Rough figures, taken from calculations and perturbed at random

monoclinic HfO2, substitutional C on the O sublattice paired with Mg replacing a Hf atom by approximate HSE06 -> -2/-4 ionization level above the VBM 4.25 eV
alpha-Al2O3, Ga on Al's site next to interstitial Cu by approximate HSE06 (remark: the host may rearrange around Ga_Al–Cu_i(-1)) -> energy of the +1/-1 transition above the valence band top 6.54 eV